- amorphous Si45B28Co27 oxide: ML-r²SCAN+rVV10 (remark: a learned potential made the glass) density 2.68 g/cm3
- cubic PbF2(110) with a tetragonal WSi2(001) overlayer: ML-r²SCAN+rVV10 (remark: this method failed a lab check) ideal work of separation (W_sep) 1.21 J m⁻²
- La3S4 deposited on GaN(10-10): ML-r²SCAN with HSE06 band edges (remark: this method failed a lab check) φBn 0.64 eV
- NbMo2N3 in Pmn2_1, no. 31: ML-r²SCAN bulk elastic modulus 355 GPa
- RbBiIF3 in C2/m, no. 12, (100)-oriented surface, from the bulk band edges: ML-r²SCAN IP 6.19 eV
- Zr4P2N in I4/mmm, no. 139: ML-r²SCAN bulk elastic modulus 159 GPa
- Li2PdSi in F-43m, no. 216: ML-r²SCAN shear modulus 46.0 GPa
- Pnma LaGaO3(100) on F-43m YNiSb(110): ML-r²SCAN+rVV10 (remark: this method failed a lab check) ideal work of separation (W_sep) 1.71 J m⁻²